Neural-network predictions for known or invented materials (not first-principles results)

[ML-DFT-r2SCAN] Mg-Ag compound Mg5Ag6 (space group Immm): real permittivity ε′ at 633 nm = -18.7
[ML-DFT-r2SCAN] Y-Pt-Pd compound Y3Pt7Pd2 (space group R-3m): real permittivity ε′ at 633 nm = -4.1
[ML-DFT-r2SCAN] Ta-Mn-Fe-Pd compound Ta6MnFe3Pd5 (space group P4/mmm): real permittivity ε′ at 633 nm = 2.4
[ML-DFT-r2SCAN] Ir-Ni compound IrNi3 (space group R-3m): real permittivity ε′ at 633 nm = -18.1
[ML-DFT-r2SCAN] hafnium vanadium aluminum nitride (HfV2AlN) (space group Cmcm): real permittivity ε′ at 633 nm = 2.4
[ML-DFT-r2SCAN] palladium selenide (Pd7Se) (space group Fm-3m): real permittivity ε′ at 633 nm = -12.3
[ML-DFT-r2SCAN] Ca-Y-Ag-Pd compound Ca17YAg6Pd3 (space group P4/mmm): real permittivity ε′ at 633 nm = -10.1
[ML-DFT-r2SCAN] Pa5Ta3Si6Ag2Pd4 (space group Pnma): real permittivity ε′ at 633 nm = 3.3